Machine-learning estimates for real and hypothetical materials (not calculations):

ML-r2SCAN+rVV10 shifted to the HSE06 gap run on ThAgLiCl6 (P312, trigonal) finished: refractive index at a wavelength of 589 nm = 1.84
ML-r2SCAN+rVV10 shifted to the HSE06 gap run on C8H8N2O2S4Zn (P-1, triclinic) finished: refractive index at a wavelength of 589 nm = 1.94
ML-r2SCAN shifted to the HSE06 gap run on Sr2Ba4Rb3K2O16 (C2/m, monoclinic) finished: refractive index at a wavelength of 589 nm = 1.75
ML-r2SCAN shifted to the HSE06 gap run on KPuC2O6 (C2/c, monoclinic) finished: refractive index at a wavelength of 589 nm = 1.67
ML-r2SCAN shifted to the HSE06 gap run on ZrH2Te (R3m, rhombohedral) finished: refractive index at a wavelength of 589 nm = 3.37
ML-r2SCAN+rVV10 shifted to the HSE06 gap run on SnInAgSe4 (I-4, tetragonal) finished: refractive index at a wavelength of 589 nm = 3.21
ML-r2SCAN+rVV10 shifted to the HSE06 gap run on Ca3NBr3 (P21/m) finished: refractive index at a wavelength of 589 nm = 2.01
ML-r2SCAN shifted to the HSE06 gap run on TiAs(PO4)3 (R3c) finished: refractive index at a wavelength of 589 nm = 1.79
ML-r2SCAN shifted to the HSE06 gap run on Cs2ClBrF8 (Immm) finished: refractive index at a wavelength of 589 nm = 1.65
ML-r2SCAN+rVV10 shifted to the HSE06 gap run on Y2HgI6 (P-31m) finished: refractive index at a wavelength of 589 nm = 2.24
ML-r2SCAN+rVV10 shifted to the HSE06 gap run on BeCsSb (I4/mmm, tetragonal) finished: refractive index at a wavelength of 589 nm = 3.17
ML-r2SCAN shifted to the HSE06 gap + SOC run on KLi2PuO5 (P21/m) finished: refractive index at a wavelength of 589 nm = 2.15
ML-r2SCAN+rVV10 shifted to the HSE06 gap run on ordered Cs2Cd2Te0.5Se1.5S (C2/m, monoclinic) finished: refractive index at a wavelength of 589 nm = 2.38
ML-r2SCAN shifted to the HSE06 gap run on MoNaSr2O6 (C2/m, monoclinic) finished: refractive index at a wavelength of 589 nm = 2.19
ML-r2SCAN shifted to the HSE06 gap run on AgMn6P7O24 (P2_1/m, monoclinic) finished: refractive index at a wavelength of 589 nm = 1.72
ML-r2SCAN+U shifted to the HSE06 gap run on SrKOF3 (Pnma, orthorhombic) finished: refractive index at a wavelength of 589 nm = 1.44